Estimated by a model fitted to DFT

We ran surrogate r2SCAN+rVV10 on Ir(100) deposited on ScPd<sub>3</sub>(110) and found that its work of separation per unit area is 4.4 J m-2.
We ran surrogate r2SCAN+rVV10 on Ce(111) on Al-ended AlB2(0001) (aluminium diboride structure) (remark: this method has passed no lab check, and failed one on pairs that react) and found that its interface separation energy is 2.4 J m-2.
We ran surrogate r2SCAN+rVV10 on P-4m2 Si3Ge(210) [diamond structure (310)] on Pnma Sr2Sn(001) and found that its work of separation per unit area is 1.8 J m-2.
When SrPd<sub>5</sub>(10-10) deposited on MnPt(001) is calculated with surrogate r2SCAN+rVV10, the work of separation per unit area is 4 J m-2.
We ran surrogate r2SCAN+rVV10 on Fm-3m ZrC(100) on P4/mmm TiAl(001) and found that its work of separation per unit area is 3.4 J m-2.
We ran surrogate r2SCAN+rVV10 on Ca<sub>3</sub>Ti<sub>2</sub>O<sub>7</sub>(110) deposited on CoAl<sub>2</sub>O<sub>4</sub>(111) and found that its work of separation per unit area is 1.9 J m-2.
We ran surrogate r2SCAN+rVV10 on Cu(001) on top of C54-structured TiSi<sub>2</sub>(010) (remark: this method has passed no lab check, and failed one on pairs that react) and found that its interface separation energy is 3.3 J m-2.
We ran surrogate r2SCAN+rVV10 on YB<sub>6</sub>(110) deposited on Sr<sub>2</sub>Ta<sub>2</sub>O<sub>7</sub>(010) (remark: this method failed a lab check: work of separation) and found that its work of separation per unit area is 1.9 J m-2.
When NiSi<sub>2</sub>(110) deposited on NdCd(111) is calculated with surrogate r2SCAN+rVV10, the work of separation per unit area is 2.4 J m-2.
When TbMg(111) deposited on La<sub>4</sub>Ti<sub>3</sub>O<sub>12</sub>(01-12) is calculated with surrogate r2SCAN+rVV10 (remark: this method failed a lab check: work of separation), the work of separation per unit area is 2 J m-2.
We ran surrogate r2SCAN+rVV10 on TiAl(101) on top of HfSiO<sub>4</sub>(100) (remark: this method failed a lab check: a work of adhesion's change between two substrates) and found that its interface separation energy is 1.2 J m-2.
We ran surrogate r2SCAN+rVV10 on ScGe<sub>2</sub>(021) deposited on TmMg(100) and found that its work of separation per unit area is 2.9 J m-2.
We ran surrogate r2SCAN+rVV10 on ZrN(100) deposited on YPt<sub>3</sub>(100) and found that its work of separation per unit area is 3.4 J m-2.
We ran surrogate r2SCAN+rVV10 on P-62m Pd2Si(10-10) on Im-3m W(110) and found that its work of separation per unit area is 4.5 J m-2.
When LaInO<sub>3</sub>(100) deposited on YScO<sub>3</sub>(001) is calculated with surrogate r2SCAN+rVV10, the work of separation per unit area is 2.7 J m-2.
When Fm-3m CoSi2(111) on P63/mmc Li3As(0001) is calculated with surrogate r2SCAN+rVV10 (remark: this method failed a lab check: work of separation), the work of separation per unit area is 0.9 J m-2.
When ThCl<sub>4</sub>(101) deposited on MgMoO<sub>4</sub>(110) is calculated with surrogate r2SCAN+rVV10, the work of separation per unit area is 0.4 J m-2.
We ran surrogate r2SCAN+rVV10 on Ni<sub>3</sub>C(10-14) deposited on TiSe(10-10) and found that its work of separation per unit area is 2.5 J m-2.
When I41/amd Sn(100) on R-3m BaNiF6(11-20) is calculated with surrogate r2SCAN+rVV10 (remark: this method failed a lab check: work of separation), the work of separation per unit area is 1.3 J m-2.
We ran surrogate r2SCAN+rVV10 on Ca<sub>3</sub>SnO(110) deposited on CsAu(110) and found that its work of separation per unit area is 0.7 J m-2.
When Zr(0001) on Hf-ended SrHfO3(101) (orthorhombic perovskite structure) is calculated with surrogate r2SCAN+rVV10 (remark: this method failed a lab check: a work of adhesion's change between two substrates), the interface separation energy is 2 J m-2.
We ran surrogate r2SCAN+rVV10 on CdF<sub>2</sub>(110) deposited on HfGeTe<sub>4</sub>(010) and found that its work of separation per unit area is 0.3 J m-2.
When Ru<sub>2</sub>B<sub>3</sub>(10-11) deposited on GaSb(100) is calculated with surrogate r2SCAN+rVV10 (remark: this method failed a lab check: work of separation), the work of separation per unit area is 2.1 J m-2.
When bcc W(111) deposited on OsAl<sub>2</sub>(001) is calculated with surrogate r2SCAN+rVV10 (remark: this method failed a lab check: work of separation), the work of separation per unit area is 4 J m-2.
When P-4m2 Si3Ge(210) [diamond structure (310)] on P-3m1 CaMg2N2(10-11) is calculated with surrogate r2SCAN+rVV10, the work of separation per unit area is 1.9 J m-2.
When Hf(0001) on Nb-ended Nb2AlC(0001) (211 MAX structure) is calculated with surrogate r2SCAN+rVV10 (remark: this method has passed no lab check, and failed one on pairs that react), the interface separation energy is 4.7 J m-2.
We ran surrogate r2SCAN+rVV10 on I4/mmm Gd2BiO2(001) on Pnma YScO3(100) (remark: this method failed a lab check: work of separation) and found that its work of separation per unit area is 1.9 J m-2.
We ran surrogate r2SCAN+rVV10 on Sr(10-11) deposited on Ta<sub>2</sub>Si(101) and found that its work of separation per unit area is 1.8 J m-2.
We ran surrogate r2SCAN+rVV10 on AuSn(10-10) deposited on Ti<sub>3</sub>AlN(100) and found that its work of separation per unit area is 2.1 J m-2.
We ran surrogate r2SCAN+rVV10 on Fm-3m Au(111) on I41/amd BaCu2O2(100) (remark: this method failed a lab check: work of separation) and found that its work of separation per unit area is 1.2 J m-2.
We ran surrogate r2SCAN+rVV10 on Ca(100) deposited on ZrS<sub>3</sub>(001) (remark: this method failed a lab check: work of separation) and found that its work of separation per unit area is 2.2 J m-2.
When BaS<sub>3</sub>(100) deposited on RbLuSe<sub>2</sub>(0001) is calculated with surrogate r2SCAN+rVV10, the work of separation per unit area is 0.5 J m-2.